| compound | symmetry | system | theory | remark | result |
|---|---|---|---|---|---|
| CuTmO2 | R-3m | - | ML-r2SCAN | - | static dielectric constant 10.4 |
| Ca2Mg10BeAg4Sb10 | P-42m | Ag and Mg on each other's sites, charge: 0 | ML-r2SCAN | - | energy to exchange two nearby atoms 0.27 eV |
| orthorhombic BaAl₂Te₂S₂ | Cccm | - | ML-r2SCAN and r2SCAN+rVV10 | - | electronic permittivity 5.04 |
| ZnAl₂O₄ (110)/RbAu (110) | - | - | ML-r2SCAN+rVV10 with HSE06 band edges | - | valence offset (film less substrate) -3.55 eV |
| monoclinic Hf₃Al₄In₂Fe₉ | C2/m | - | ML-r2SCAN | - | shear modulus 68 GPa |
| amorphous silicon scandium zirconium oxide (Sc/(Si+Sc+Zr) = 0.24, Zr/(Si+Sc+Zr) = 0.16) | - | - | ML-r2SCAN with HSE06's shift | a learned potential made the glass; this method failed a lab check | predicted Tauc gap 5.86 eV |
| monoclinic Er₂Lu₈Hf₃Se₁₈S₃ | P2₁ | - | ML-r2SCAN+rVV10 | - | mean electron effective mass 0.76 m_e |
| (001)-oriented monoclinic PbBi₁₅Mg₈Se₃₂ surface | Cm | - | an ML model of the study of adsorption in HSE06+D4 (starting from r2SCAN's structures) | - | adsorption energy of H by HSE06+D4 -0.51 eV |
| Zn3Ga2S6 | R3 | neutral S vacancy, S-rich | ML-r2SCAN | - | formation energy 2.65 eV |
| monolayer arsenene on Au(110) | - | - | ML-r2SCAN+rVV10 | - | unrelaxed work of separation 1.00 J/m² |
| In(101) on YAlO3(010) (orthorhombic perovskite structure) | - | - | ML-r2SCAN+rVV10 | this method failed a lab check | work of separation 1.44 J/m² |
| (102̄)-oriented monoclinic C₁₄H₁₃PS surface | P2₁ | - | ML-r2SCAN+rVV10 | - | surface energy 0.08 J/m2 |
| amorphous Si54Al36Sc10 oxide | - | - | ML-r2SCAN | a learned potential made the glass | formation energy -3.05 eV/atom |
| monoclinic Zn₂WO₄ | C2/c | substitutional Mn impurity at the W site (Mn_W) | ML-r2SCAN with HSE06 band edges | further charges may be stable | transition level above valence band (+1/0) 0.01 eV |
| monoclinic BaGa₂SnAs₄ | P2₁ | - | ML-HSE06 | - | predicted band gap 0.76 eV |
| orthorhombic Tl₂CuAlSe₄ | Fddd | - | ML-HSEsol | - | electronic permittivity 8.1 |
| TaSe₂/arsenene monolayer | - | - | ML-r2SCAN+rVV10 | - | unrelaxed work of separation 0.29 J/m² |
| (011̄2)-oriented rhombohedral Mg₃Ru₃O₆N₂ surface | R3̄m | - | ML-r2SCAN | - | surface energy 1.51 J/m2 |
| (213̄1)-oriented rhombohedral Pb₂LaSbO₆ surface | R3̄ | from the bulk band edges | ML-r2SCAN | - | ionization energy 5.49 eV |
| orthorhombic Co₃V₂O₈ | Cmc2₁ | - | ML-r2SCAN+U+rVV10 | - | mean electron effective mass 6.9 m_e |
| amorphous SiO₂/HfO₂ interface modified by an oxide layer of 75 at.% Li and 25 at.% B on a cation basis | - | - | ML-r2SCAN | a learned potential made the glass; this method failed a lab check; the HfO2 is largely crystalline | threshold shift -0.806 V |
| orthorhombic HfTi₆Nb | Amm2 | - | ML-r2SCAN | - | formation energy 0.08 eV/atom |
| NdSe (100) contact to InTaO₄ (110) | - | - | ML-r2SCAN+rVV10 with HSE06 band edges | this method failed a lab check; 4f levels left out | electron barrier 1.02 eV |
| SnZnIn2GeSe3 | Pmc21 | - | ML-HSE06 with spin-orbit coupling where it matters, averaged at 300 K, over all directions | - | mean hole mass in HSE06 0.35 mₑ |
| Ag(111) on ZnWO4(010) (wolframite structure) | - | - | ML-r2SCAN+rVV10 | this method failed a lab check | work of separation 0.65 J/m² |
| cubic Sb₄SiS₈ | F4̄3m | - | ML-r2SCAN+rVV10 | - | predicted band gap 1.19 eV |
| Al₃Sc (111) coating on Hf-terminated SrHfO₃ (010) (orthorhombic perovskite structure) | - | - | ML-r2SCAN+rVV10 | this method failed a lab check | work of separation 1.25 J/m² |
| Co3Ca2Ni2 | Immm | (100) surface | ML-r2SCAN | - | work function 3.15 eV |
| interface between Zr₀.₈Ga₀.₂O₁.₉ and SiGe₃ | - | - | ML-r2SCAN with hybrid band edges | a learned potential made the glass; this method failed a lab check | electron barrier 1.79 eV |
| trigonal Pd₃Pt₄Ag₂ | P3m1 | - | ML-r2SCAN | - | shear modulus 62 GPa |
| tetragonal AgZn₂AlS₄ | I4̄2m | substitutional Mg impurity at the Al site (Mg_Al), growth conditions giving the lowest defect formation energy | ML-r2SCAN+rVV10 with HSE06 band edges | further charges may be stable | formation energy with Fermi level in mid gap 0.22 eV |
| cubic Ag₂ZnI₄ | Fd3̄m | - | ML-r2SCAN | - | electronic permittivity by r2SCAN 5.15 |